Estimated by a model fitted to DFT

According to estimated r²SCAN+rVV10, rhombohedral Ni3Se2(10-11) on a tetragonal Ta2Ni(110) substrate has a work of separation W_sep of 3.61 J/m^2.
At the estimated r²SCAN+rVV10 level, cubic Cu3VSe4(100) on a tetragonal AgLaOS(001) substrate shows a work of separation W_sep of 1.27 J/m^2.
According to estimated r²SCAN+rVV10, cubic Co2MnSi(111) on a hexagonal Ti2AlN(0001) substrate has a work of separation W_sep of 4.88 J/m^2.
At the estimated r²SCAN+rVV10 level, cubic C(100) on a monoclinic BiVO4(11-1) substrate shows a work of separation W_sep of 1.06 J/m^2.
At the estimated r²SCAN+rVV10 level, rhombohedral SrSn2As2(0001) on an orthorhombic CaPtO3(010) substrate (remark: this method failed a lab check: work of separation) shows a work of separation W_sep of 0.81 J/m^2.
At the estimated r²SCAN+rVV10 level, hexagonal Ti2GaC(0001) on a tetragonal Mo2B(101) substrate shows a work of separation W_sep of 4.83 J/m^2.
At the estimated r²SCAN+rVV10 level, P-3m1 Zr5Te6(10-10) on P-3m1 Pd3P2S8(0001) (remark: this method failed a lab check: work of separation) shows a work of separation W_sep of 0.86 J/m^2.
According to estimated r²SCAN+rVV10, hexagonal Ru(0001) on an orthorhombic Ag2BaSnS4(001) substrate (remark: this method failed a lab check: work of separation) has a work of separation W_sep of 2.29 J/m^2.
At the estimated r²SCAN+rVV10 level, hexagonal ScB2(10-11) on a hexagonal Ho(0001) substrate shows a work of separation W_sep of 2.98 J/m^2.
According to estimated r²SCAN+rVV10, V(110) on V-ended VB2(0001) (aluminium diboride structure) (remark: this method has passed no lab check, and failed one on pairs that react) has a work of separation W_sep of 5.48 J/m^2.
According to estimated r²SCAN+rVV10, hexagonal Be(0001) on a hexagonal YGa2(10-11) substrate has a work of separation W_sep of 2.32 J/m^2.
According to estimated r²SCAN+rVV10, Pm-3m ScAl3(100) on P6/mmm AlB2(0001) has a work of separation W_sep of 2.98 J/m^2.
According to estimated r²SCAN+rVV10, orthorhombic Ru5Si3(010) on a trigonal Tm2O2S(0001) substrate (remark: this method failed a lab check: work of separation) has a work of separation W_sep of 1.7 J/m^2.
According to estimated r²SCAN+rVV10, cubic Ar(110) on a cubic CuCl(110) substrate has a work of separation W_sep of 0.17 J/m^2.
According to estimated r²SCAN+rVV10, hexagonal NdGa2(0001) on an orthorhombic Rb2PtS2(011) substrate (remark: this method failed a lab check: work of separation) has a work of separation W_sep of 1.01 J/m^2.
According to estimated r²SCAN+rVV10, monoclinic Ir4Si5(001) on an orthorhombic Sr3P4(010) substrate (remark: this method failed a lab check: work of separation) has a work of separation W_sep of 1.46 J/m^2.
According to estimated r²SCAN+rVV10, Bi(0001) on tungsten carbide-structured MoC(10−11) (remark: this method has passed no lab check, and failed one on pairs that react) has a work of separation W_sep of 1.35 J/m^2.
According to estimated r²SCAN+rVV10, cubic TbHg(110) on a cubic LuS(100) substrate has a work of separation W_sep of 1.54 J/m^2.
According to estimated r²SCAN+rVV10, cubic VIr3(110) on a hexagonal Nb2GaC(10-10) substrate has a work of separation W_sep of 3.26 J/m^2.
According to estimated r²SCAN+rVV10, trigonal Ta2C(01-11) on a cubic GaAs(100) substrate (remark: this method failed a lab check: work of separation) has a work of separation W_sep of 2.47 J/m^2.
At the estimated r²SCAN+rVV10 level, hexagonal Nb2GaC(0001) on a tetragonal Fe2B(101) substrate shows a work of separation W_sep of 4.7 J/m^2.
At the estimated r²SCAN+rVV10 level, cubic Cu(110) on a cubic K2S(110) substrate (remark: this method failed a lab check: work of separation) shows a work of separation W_sep of 1.04 J/m^2.
At the estimated r²SCAN+rVV10 level, tetragonal MgGeAs2(110) on an orthorhombic BaCu2Se2(100) substrate shows a work of separation W_sep of 1.16 J/m^2.
At the estimated r²SCAN+rVV10 level, rhombohedral Th3N4(0001) on a hexagonal YCuO2(10-10) substrate shows a work of separation W_sep of 1.56 J/m^2.
According to estimated r²SCAN+rVV10, cubic MgAu(110) on a monoclinic ZrTe3(10-1) substrate has a work of separation W_sep of 1.1 J/m^2.
At the estimated r²SCAN+rVV10 level, P63/mmc PtSb(10-11) on P6422 TaSi2(10-11) shows a work of separation W_sep of 2.7 J/m^2.
At the estimated r²SCAN+rVV10 level, orthorhombic Sr3P4(110) on a cubic TlBr(110) substrate shows a work of separation W_sep of 0.84 J/m^2.
According to estimated r²SCAN+rVV10, tetragonal ZrSiO4(100) on a cubic PbS(110) substrate has a work of separation W_sep of 0.87 J/m^2.
According to estimated r²SCAN+rVV10, hexagonal SrPd5(0001) on a hexagonal PbI2(0001) substrate (remark: this method failed a lab check: work of separation) has a work of separation W_sep of 0.79 J/m^2.
According to estimated r²SCAN+rVV10, rhombohedral NaRhO2(10-14) on a tetragonal ZrSiO4(110) substrate has a work of separation W_sep of 1.09 J/m^2.
At the estimated r²SCAN+rVV10 level, cubic Si(110) on an orthorhombic SrH2(100) substrate shows a work of separation W_sep of 1.71 J/m^2.
At the estimated r²SCAN+rVV10 level, hexagonal TaGe2(0001) on a cubic Ir(111) substrate shows a work of separation W_sep of 4.46 J/m^2.